Estimates, from a fitted model

# ML-estimated formation enthalpy [eV/atom]
In0.973Se0.05Te0.95 -0.40
Mg(GaH4)2 0.00
H8Au6N2O9F2 -0.45
TeSi2 (I4/mcm) -0.08
Ni2HfK6O5 -1.76
Fe5P3 -0.48
NbSeF -1.92
WTiCaO6 -2.91
Nd3NiSi3 -0.84
CdLiN (Pnma) -0.21
NdCd0.05Co0.95O2.985 -2.57
KFe(MoO4)2 -1.98
CoI3 (R-3) -0.26
CoTe -0.20
LuKCs2Cl6 -2.51
Ti2Lu -0.05
MnK2Br6 (Fm-3m) -1.38
BaKCO3F -2.63
Fe0.665Rh0.285O -1.30
Bi3BeH3Se4 -0.25
ErOBr -3.28
Gd2Nd4SeO8 -3.70
Cs3F8FeH3 -2.44
SrSe4S2 -0.66
Ta4Sm3H3O13 -2.93
CrSr2BrN4 -1.01
NiLiPH12O10 -1.36
CaSe3Si -1.26
WCuF6 -2.33
SCl6 -0.29
N8Ge7 -0.22
MgGe2O5 -2.30